Estimated by a model fitted to DFT

LaH₂(111) on an As₂Te₃(100) substrate by estimated r²SCAN+rVV10 (remark: this method failed a lab check: work of separation) -> work of separation 1.5 J m-2
SrAg₅(0001) on a SiC₂N₄(111) substrate by estimated r²SCAN+rVV10 (remark: this method failed a lab check: work of separation) -> work of separation 1.29 J m-2